{"compound": "melt-quenched amorphous (SiO2)0.74(ZnO)0.21(HfO2)0.05", "method": "ML-r2SCAN with HSE06's shift", "remark": "a learned potential made the glass; this method failed a lab check", "estimated Tauc bandgap E_g [eV]": 5.3}
{"compound": "tetragonal ZrMgLi", "space_group": "P4/nmm, #129", "method": "ML-r2SCAN", "bare plasma frequency ω_pl [eV]": 3.6}
{"compound": "Ca4La6Cu5Pd10", "space_group": "P4/m", "system": "(121) surface", "method": "ML-r2SCAN", "γ_surf [J/m^2]": 0.9}
{"compound": "Si3Sb", "space_group": "Pm-3n", "method": "ML-r2SCAN", "bare plasma frequency ω_pl [eV]": 4.6}
{"compound": "GaN–a-Ga0.7Zn0.3O1.35 interface", "method": "ML-r2SCAN with hybrid band edges", "remark": "a learned potential made the glass; this method failed a lab check", "conduction-band offset ΔE_c (Ga0.7Zn0.3O1.35 relative to GaN) [eV]": 0.2}
{"compound": "triclinic Cu2Ga7SbSe9S4(112)", "space_group": "P-1, #2", "method": "an ML model of the study of adsorption in HSE06 (starting from r2SCAN's structures)", "HSE06-calculated hydrogen adsorption energy ΔE_H [eV]": 0.0}
{"compound": "melt-quenched amorphous Ge40As12Te21Se27 (at.%)", "method": "ML-r2SCAN", "remark": "a learned potential made the glass", "ε_s": 20}
{"compound": "Cu alloyed with Sc (T = 450 K)", "method": "ML-r2SCAN", "ΔG_seg at grain boundaries [eV]": -0.9}
{"compound": "Ba3Sr4Ca4", "space_group": "C2/m", "method": "ML-r2SCAN, quasi-harmonic to first order", "α_V/3 at 300 K (r2SCAN) [ppm/°C]": 20}
{"compound": "melt-quenched amorphous (HfO2)0.671(Al2O3)0.156(ZrO2)0.173", "method": "ML-r2SCAN+rVV10", "remark": "a learned potential made the glass", "Young's modulus E [GPa]": 151}
{"compound": "Cd3TeSe2", "space_group": "Imm2", "system": "(100) surface", "method": "ML-r2SCAN", "γ_surf [J/m^2]": 0.3}
{"compound": "YxBi1−xGaO3 (x = 0.5)/PbTiO3 heterostructure, coherently strained to (001)-oriented K0.5Ag0.5TaO3", "method": "an ML model of a dielectric-dependent hybrid + spin-orbit coupling", "remark": "this method failed a lab check", "band offset CBM(PbTiO3) − CBM(Y0.5Bi0.5GaO3) [eV]": -1.5}